Surrogate-model predictions

At the estimated r²SCAN+rVV10 level, a TaN(11-20) [P-6m2]/orthorhombic CuSe<sub>2</sub>(010) junction shows a work of separation of 2.6 J m⁻².

According to estimated r²SCAN+rVV10, a cubic ScPt<sub>3</sub>(100)/cubic Ni<sub>3</sub>Ge(100) junction has a work of separation of 4.44 J m⁻².

At the estimated r²SCAN+rVV10 level, a trigonal SiO<sub>2</sub>(10-10)/tetragonal LuPO<sub>4</sub>(100) junction shows a work of separation of 1.64 J m⁻².

At the estimated r²SCAN+rVV10 level, an orthorhombic V<sub>2</sub>C(010)/cubic YPd<sub>3</sub>(111) junction shows a work of separation of 3.53 J m⁻².

According to estimated r²SCAN+rVV10, R-3m PtCoO2(11-20) on I41/amd Sn(100) has a work of separation of 2.04 J m⁻².

According to estimated r²SCAN+rVV10, an oP<sub>10</sub>-CrB<sub>4</sub>(101)/t-HfO<sub>2</sub>(001) junction (remark: this method failed a lab check: work of separation) has a work of separation of 1.31 J m⁻².

At the estimated r²SCAN+rVV10 level, a cubic Mo<sub>3</sub>Ga(110)/tetragonal Nb<sub>5</sub>Ge<sub>3</sub>(110) junction shows a work of separation of 5.1 J m⁻².

According to estimated r²SCAN+rVV10, Pm-3m TbMg(111) on P4/mmm MnIr(112) has a work of separation of 3.36 J m⁻².

According to estimated r²SCAN+rVV10, I41/amd YSi2(101) on P-3m1 BaMg2Bi2(10-11) (remark: this method failed a lab check: work of separation) has a work of separation of 0.95 J m⁻².

According to estimated r²SCAN+rVV10, a hexagonal Co(10-11)/rhombohedral NaNO<sub>3</sub>(0001) junction (remark: this method failed a lab check: work of separation) has a work of separation of 1.93 J m⁻².

According to estimated r²SCAN+rVV10, a rhombohedral perovskite LaCuO<sub>3</sub>(01-12)/orthorhombic ScGe(010) junction has a work of separation of 6.06 J m⁻².

According to estimated r²SCAN+rVV10, a cubic Laves phase MgCu<sub>2</sub>(111)/CdI2-type PdTe<sub>2</sub>(0001) junction has a work of separation of 1.71 J m⁻².

At the estimated r²SCAN+rVV10 level, I4/mcm CoSn2(110) on P4/nmm NdSF(001) (remark: this method failed a lab check: work of separation) shows a work of separation of 0.77 J m⁻².

At the estimated r²SCAN+rVV10 level, a rhombohedral CaCN<sub>2</sub>(01-12)/cubic Li<sub>2</sub>AgSb(110) junction shows a work of separation of 0.66 J m⁻².

At the estimated r²SCAN+rVV10 level, Cmcm ZrSi2(001) on Pnma Ba3GeO(010) (remark: this method failed a lab check: work of separation) shows a work of separation of 1.15 J m⁻².

At the estimated r²SCAN+rVV10 level, a L12 ThRh<sub>3</sub>(110)/tetragonal MnPd(001) junction shows a work of separation of 4.61 J m⁻².

At the estimated r²SCAN+rVV10 level, a cubic TbHg(111)/B2 TbZn(100) junction shows a work of separation of 2.16 J m⁻².

At the estimated r²SCAN+rVV10 level, a face-centered cubic Au(110)/body-centered cubic Ra(110) junction shows a work of separation of 2.39 J m⁻².

According to estimated r²SCAN+rVV10, a hexagonal WC(10-10)/TiAl3-type NbGa<sub>3</sub>(001) junction has a work of separation of 3.62 J m⁻².

According to estimated r²SCAN+rVV10, a hexagonal NdGa<sub>2</sub>(0001)/TiO<sub>2</sub>(100) [P4<sub>2</sub>/mnm] junction (remark: this method failed a lab check: work of separation) has a work of separation of 1.97 J m⁻².

At the estimated r²SCAN+rVV10 level, a cubic Ba<sub>3</sub>SnO(110)/cubic AlAs(110) junction (remark: this method failed a lab check: work of separation) shows a work of separation of 0.9 J m⁻².

According to estimated r²SCAN+rVV10, a tetragonal MoO<sub>2</sub>(001)/cubic BaTe(100) junction (remark: this method failed a lab check: work of separation) has a work of separation of 1.3 J m⁻².

According to estimated r²SCAN+rVV10, C2/m TaAs2(10-1) on P63/mmc MoSe2(0001) (remark: this method failed a lab check: work of separation) has a work of separation of 0.28 J m⁻².

At the estimated r²SCAN+rVV10 level, a tetragonal CuAl<sub>2</sub>(110)/ε-ZnO<sub>2</sub>H<sub>2</sub>(010) junction (remark: this method failed a lab check: work of separation) shows a work of separation of 1.72 J m⁻².

According to estimated r²SCAN+rVV10, I4/m Ti4O5(100) on F-43m SiC(100) (remark: this method failed a lab check: work of separation) has a work of separation of 4.25 J m⁻².

According to estimated r²SCAN+rVV10, a hexagonal WC(10-10)/trigonal CaCd<sub>2</sub>As<sub>2</sub>(10-11) junction (remark: this method failed a lab check: work of separation) has a work of separation of 1.28 J m⁻².

At the estimated r²SCAN+rVV10 level, Cr(110) on MgCO3(10−14) (calcite structure) (remark: this method failed a lab check: a work of adhesion's change between two substrates) shows a work of separation of 0.71 J m⁻².

According to estimated r²SCAN+rVV10, a hexagonal HfB<sub>2</sub>(0001)/InSe(0001) [P6<sub>3</sub>/mmc] junction (remark: this method failed a lab check: work of separation) has a work of separation of 2.26 J m⁻².

According to estimated r²SCAN+rVV10, P6/mmm TiB2(10-12) on Fd-3m Si(100) (remark: this method failed a lab check: work of separation) has a work of separation of 3.39 J m⁻².

At the estimated r²SCAN+rVV10 level, the Ce(001)/VN(110) interface (remark: this method has passed no lab check, and failed one on pairs that react) shows a work of separation of 3.68 J m⁻².

According to estimated r²SCAN+rVV10, the Co(0001)/Y-terminated YB<sub>2</sub>(0001) interface (remark: this method has passed no lab check, and failed one on pairs that react) has a work of separation of 3.37 J m⁻².

At the estimated r²SCAN+rVV10 level, Fm-3m TaN(100) on Im-3m Mo(110) shows a work of separation of 4.01 J m⁻².